Estimates for ideal, clean interfaces

| formula | functional | remark | work of separation [J/m²] |
|---|---|---|---|
| tetragonal Ta₅Ge₃(110)/rhombohedral InSe(0001) stack | ML-predicted r2SCAN+rVV10 | this method failed a lab check: work of separation | 1.78 |
| Au(111)/ZnF₂(110) (rutile type) | ML-predicted r2SCAN+rVV10 | this method failed a lab check: a work of adhesion's change between two substrates | 0.47 |
| hexagonal AuSn(101̄1)/hexagonal WC(101̄0) stack | ML-predicted r2SCAN+rVV10 | - | 2.08 |
| trigonal HfTe₂(0001)/cubic HfW₂(111) stack | ML-predicted r2SCAN+rVV10 | - | 1.95 |
| Pm-3m LaSn3(111) on Fm-3m SrTe(100) | ML-predicted r2SCAN+rVV10 | this method failed a lab check: work of separation | 0.52 |
| hexagonal Y₅Ge₃(101̄0)/hexagonal FeSn(202̄1) stack | ML-predicted r2SCAN+rVV10 | - | 2.38 |
| P6/mmm ScB2(0001) on Fd-3m Si(100) | ML-predicted r2SCAN+rVV10 | this method failed a lab check: work of separation | 3.43 |
| Al(001) on CaF2(111) (fluorite structure) | ML-predicted r2SCAN+rVV10 | this method failed a lab check: a work of adhesion's change between two substrates | 0.3 |
| tetragonal Hf₃Ge₂(110)/tetragonal Mo₅Si₃(101) stack | ML-predicted r2SCAN+rVV10 | - | 4.6 |
| tetragonal MnGa(001)/orthorhombic LaInO₃(100) stack | ML-predicted r2SCAN+rVV10 | this method failed a lab check: work of separation | 2.25 |
| trigonal Sc₂C(101̄0)/hexagonal La(0001) stack | ML-predicted r2SCAN+rVV10 | - | 2.05 |
| rhombohedral CaCN₂(112̄0)/orthorhombic CaSnO₃(010) stack | ML-predicted r2SCAN+rVV10 | - | 1.28 |
| tetragonal ZrSiS(001)/cubic Ge(111) stack | ML-predicted r2SCAN+rVV10 | this method failed a lab check: work of separation | 0.78 |
| cubic SrPd₂(111)/hexagonal Ta₃AlC₂(0001) stack | ML-predicted r2SCAN+rVV10 | - | 2.73 |
| Fm-3m Pb(100) on P63/mmc Cd(0001) | ML-predicted r2SCAN+rVV10 | - | 0.89 |
| tetragonal Nb₄O₅(101)/triclinic Bi₄O₇(010) stack | ML-predicted r2SCAN+rVV10 | this method failed a lab check: work of separation | 3.37 |
| cubic Cu(111)/trigonal GeO₂(011̄1) stack | ML-predicted r2SCAN+rVV10 | this method failed a lab check: work of separation | 2.01 |
| orthorhombic TiGe₂(010)/trigonal SiTe₂(0001) stack | ML-predicted r2SCAN+rVV10 | - | 0.98 |
| Fm-3m Li2S(111) on I41/amd YPO4(100) | ML-predicted r2SCAN+rVV10 | - | 0.55 |
| cubic TbHg(111)/monoclinic NbAs₂(201̄) stack | ML-predicted r2SCAN+rVV10 | - | 2.5 |
| cubic Li(100)/hexagonal SrCuAs(101̄2) stack | ML-predicted r2SCAN+rVV10 | this method failed a lab check: work of separation | 1.08 |
| Fm-3m LiI(100) on Cmce Ba2PdF6(100) | ML-predicted r2SCAN+rVV10 | - | 0.92 |
| tetragonal Ti₃Ge(110)/tetragonal K₂PdCl₄(100) stack | ML-predicted r2SCAN+rVV10 | this method failed a lab check: work of separation | 1.31 |
| cubic LaRh₂(111)/cubic ScPt₃(111) stack | ML-predicted r2SCAN+rVV10 | - | 3.55 |
| tetragonal IrO₂(101)/orthorhombic Na₂PtO₂(001) stack | ML-predicted r2SCAN+rVV10 | this method failed a lab check: work of separation | 1.22 |
| Pm-3n Nb3Te(110) on C2/m NbSb2(001) | ML-predicted r2SCAN+rVV10 | - | 3.61 |
| Pm-3m YB6(110) on Pnnm FeAs2(101) | ML-predicted r2SCAN+rVV10 | this method failed a lab check: work of separation | 2.17 |
| orthorhombic Pt₂Ge₃(100)/W(110) (Pm3̄n) stack | ML-predicted r2SCAN+rVV10 | - | 4.35 |
| hexagonal Sr(0001)/tetragonal GeO₂(100) stack | ML-predicted r2SCAN+rVV10 | this method failed a lab check: work of separation | 2.07 |
| cubic HoTl(100)/hexagonal Ti(0001) stack | ML-predicted r2SCAN+rVV10 | - | 3.2 |
| hexagonal ZrB₂(101̄1)/cubic CdTe(100) stack | ML-predicted r2SCAN+rVV10 | this method failed a lab check: work of separation | 1.7 |
| Hf(0001)/Al₂O₃(112̄0) (corundum structure) | ML-predicted r2SCAN+rVV10 | this method failed a lab check: a work of adhesion's change between two substrates | 2.3 |